Formula  Space group  System  Method  Remark  Result
Hf1 Mg1 N2(10-14)  R-3m  -  ML-r2SCAN meta-GGA  -  ionization energy 4.21 eV
aluminium nitride  P63mc  manganese substitutional on aluminum  ML-PBE0  further charges may be stable  transition level above valence band (0/-1) 2.40 eV
SrPd2Si2  I4/mmm  -  ML-r2SCAN meta-GGA  -  mean linear thermal expansion at 300 K 14.0 ppm/K
Ag1 O2 Y1(100)  P-421m  from the bulk band edges  ML-HSE06 hybrid DFT  -  ionization energy 5.79 eV
La2 Mg1 Mn2 Y1  Amm2  -  ML-r2SCAN meta-GGA  -  estimated band gap 0.00 eV
amorphous 57.5Sc2O3·42.5GeO2  -  -  ML-r2SCAN meta-GGA  a learned potential made the glass  static dielectric constant 16.1
ordered Al0.5In0.5Pt2(20-1)  C2/m  -  ML-r2SCAN meta-GGA  -  surface energy 1.36 J/m2
Cd2 Li10 Mn3 O12  P1  neutral oxygen monovacancy, O-rich  ML-r2SCAN meta-GGA  -  formation energy 3.73 eV
amorphous Al0.55Sc0.35Ti0.1O1.147N0.269  -  -  an ML model of a learned potential  -  density 3.41 g/cm³
Ge1 Hf3 N2  P63/mmc  -  ML-r2SCAN meta-GGA  -  estimated band gap 0.00 eV
amorphous SiO2/HfO2 with a dipole layer of P oxide (3.6×10¹⁴ cations/cm²)  -  -  ML-r2SCAN meta-GGA  a learned potential made the glass; this method failed a lab check; the HfO2 is largely crystalline  threshold shift -0.478 V
potassium ammonozincate  P21/c  -  ML-r2SCAN meta-GGA  -  static dielectric constant 6.7
orthorhombic NiGe(101)/cubic Ta(100) stack  -  -  ML-r²SCAN+rVV10  this method failed a lab check  work of separation 4.32 J/m²
junction between Ga0.4375Al0.5625N and Mg0.0625Cd0.0625Zn0.875O grown on GaN(0001)  -  -  ML-HSE06 + SOC  this method failed a lab check  hole barrier from the first layer into the second -0.42 eV
bilayer MnTeS3  -  -  ML-r²SCAN+rVV10  this method failed a lab check  work of separation 0.344 J/m²
Cd1 Co2 O8 P2  P1  -  ML-HSE06 hybrid DFT  -  electronic permittivity 2.97
amorphous SiO2/HfO2 with an oxide layer of 75% Li and 25% Pb  -  -  ML-r2SCAN meta-GGA  a learned potential made the glass; this method failed a lab check; the HfO2 is largely crystalline  threshold shift -0.993 V
amorphous Al2Ba2O5 on SiGe  -  -  ML-r²SCAN with hybrid band edges  a learned potential made the glass; this method failed a lab check  electron barrier 2.05 eV
Ag1 Ru1 Ti4(101)  P4/mmm  -  ML-r2SCAN meta-GGA  -  adsorption energy of H by r2SCAN -1.11 eV
As2 Cu1 Ga1 Pd1(100)  P4/nmm  -  ML-r2SCAN meta-GGA  -  work function 4.76 eV
Ag4 Ga4 La3  Immm  -  ML-r2SCAN meta-GGA  without LO-TO splitting  highest zone-center phonon frequency 196 cm-1
S4 Tb2 Zn1(100)  I-42d  -  ML-BEEF-vdW, on RPBE's structures  -  adsorption energy of N by BEEF-vdW 1.52 eV
monolayer MoSSe (S side down) contacted by CoSi2(110)  -  -  ML-r²SCAN+rVV10  -  unrelaxed work of separation 0.80 J/m²
CsCa2U2VRhO12  Pm  -  ML-r2SCAN meta-GGA  -  electronic permittivity 5.06
Be5 Pt2 Rh4  I4mm  -  ML-r2SCAN meta-GGA  -  estimated band gap 0.00 eV
In1 Mg4 N8 Nb1 Zn4  P-1  -  ML-r2SCAN meta-GGA  -  electronic permittivity by r2SCAN 6.23
Sr6ZnIn  Cmcm  (170) surface  ML-r2SCAN meta-GGA  -  work function 2.65 eV
Al14 Mg3 Mn1 S24  P2/c  -  ML-r2SCAN meta-GGA  -  mean electron effective mass 1.08 m_e
Rh3 Si2 Sm1(10-10)  P6/mmm  -  ML-r2SCAN meta-GGA  -  work function 3.55 eV
yttrium oxyorthogermanate(110)  Pnnm  -  ML-r2SCAN meta-GGA  -  ionization energy 6.39 eV
N1 Na1 Zr2(01-18)  R3m  -  ML-r2SCAN meta-GGA  -  work function 3.02 eV
crystalline TaWN2 on amorphous HfO2  -  -  ML-r2SCAN meta-GGA  a learned potential made the glass; this method failed a lab check  effective work function 4.60 eV